Estimated by a model fitted to DFT

| compound | method | interface separation energy [J/m²] |
|---|---|---|
| P-42m AgIn5Se8(001)/P-4m2 AlGaAs2(100) [zincblende (110)] interface | estimated r2SCAN+rVV10 | 0.3 |